Surrogate-model predictions

Within ML-predicted HSE06, Au on Si's site next to Y on Si's site in diamond cubic Si (Fd-3m) is found to have a pairing energy (positive = bound) for neutral defects of 1.82 eV.
Within ML-HSE06, P on N's site next to Zr on Ga's site in wurtzite GaN (P63mc) is found to have a pairing energy (positive = bound) for P_N^0 + Zr_Ga^+ → (P_N–Zr_Ga)^+ of -0.21 eV.
As on N's site next to interstitial O in BN (F-43m) was studied in surrogate HSE06, where its pairing energy (positive = bound) for As_N^2+ + O_i^0 → (As_N–O_i)^2+ equals 1.61 eV.
Within ML-HSE06, Ca on Zr's site next to interstitial Co in monoclinic ZrO2 (P21/c) is found to have a pairing energy (positive = bound) for Ca_Zr^2- + Co_i^3+ → (Ca_Zr–Co_i)^+ of 1.84 eV.
Fe on Zn's site next to Si on Zn's site in InGaZnO4 (P2/m) (an ordered alloy) was studied in surrogate HSE06, where its pairing energy (positive = bound) for neutral defects equals 0.13 eV.
The complex formed by Ni at an interstitial site and a substitutional Bi atom in diamond-cubic germanium was studied in ML-HSE06, where its pairing energy (positive = bound) for Bi_Ge^+ + Ni_i^0 → (Bi_Ge–Ni_i)^+ equals -0.1 eV.
The complex formed by Cu at an interstitial site and the O vacancy in m-hafnium oxide was studied in surrogate HSE06, where its pairing energy (positive = bound) for V_O^0 + Cu_i^+ → (V_O–Cu_i)^+ equals 1.59 eV.
The complex formed by H at an interstitial site and a substitutional Al impurity at the Si site in α-quartz silica was studied in ML-predicted HSE06, where its pairing energy (positive = bound) for Fermi energy at the conduction band edge equals -0.9 eV.
Within ML-HSE06, the complex formed by a substitutional Nb impurity at the Al site and a substitutional B impurity at the Al site in wurtzite aluminum nitride is found to have a pairing energy (positive = bound) for B_Al^0 + Nb_Al^2+ → (B_Al–Nb_Al)^2+ of 0.29 eV.
Within ML-predicted HSE06, the complex formed by N at an interstitial site and a substitutional Ca impurity at the C site in 4H-silicon carbide is found to have a pairing energy (positive = bound) for Fermi energy at mid-gap of 1.82 eV.
The complex formed by a substitutional Mg impurity at the Hf site and a substitutional Li impurity at the Hf site in HZO (HfZrO4) (Pc, No. 7) (alloy with ordered site occupancy) was studied in surrogate HSE06, where its pairing energy (positive = bound) for Li_Hf^0 + Mg_Hf^+ → (Li_Hf–Mg_Hf)^+ equals 1.5 eV.
The complex formed by Ni at an interstitial site and a substitutional Zn impurity at the Ga site in zinc-blende gallium arsenide was studied in ML-estimated HSE06, where its pairing energy (positive = bound) for Zn_Ga^- + Ni_i^+ → (Zn_Ga–Ni_i)^0 equals 0.5 eV.
The complex formed by N at an interstitial site and Co at an interstitial site in alpha-alumina was studied in surrogate HSE06, where its pairing energy (positive = bound) for neutral defects equals 4.25 eV.
Within estimated HSE06, the complex formed by a substitutional Si impurity at the La site and a substitutional Nb impurity at the La site in A-type lanthanum oxide is found to have a pairing energy (positive = bound) for Fermi energy at the conduction band edge of 0.46 eV.
The complex formed by Be at an interstitial site and a substitutional Hf impurity at the Zn site in wurtzite zinc oxide was studied in surrogate HSE06, where its pairing energy (positive = bound) for Fermi energy at mid-gap equals -1.79 eV.
The complex formed by the Ge vacancy and a substitutional Cu impurity at the Ge site in alpha-quartz germanium dioxide (P3_121, No. 152) was studied in ML-HSE06, where its pairing energy (positive = bound) for Cu_Ge^+ + V_Ge^0 → (Cu_Ge–V_Ge)^+ equals 2.66 eV.